Properties predicted by machine learning for known or invented materials:

Formula, Symmetry, Method, sum of IR intensities [km/mol]
Sr2GeWO6, C2/m, ML-r2SCAN+U and HSE06, 10384
monoclinic Pb2NiF6 (lead nickel fluoride), #6, ML-r2SCAN+U and HSE06, 2632
monoclinic BaCa5O6 (barium calcium oxide), #12, ML-DFT-r2SCAN, 8574
tetragonal BaSr2Ca3Mg6F24, #82, ML-DFT-r2SCAN, 8902
Co4V2O9, P-3c1, ML-r2SCAN+U and HSE06, 16965
rhombohedral Nb3Sc(AsO4)6, #146, ML-DFT-r2SCAN, 40416
La2ZnMgO6, C2/m, ML-r2SCAN+U, 6880
orthorhombic LaYInGaSe6, #36, ML-r2SCAN+rVV10 and r2SCAN, 2598